# Approximate values from a learned model for possibly hypothetical materials

ML-r2SCAN+rVV10 run on a-PbO-TiO2 (49 mol% TiO2, balance PbO) (remark: a learned potential made the glass) finished: ΔEf = -2.48 eV per atom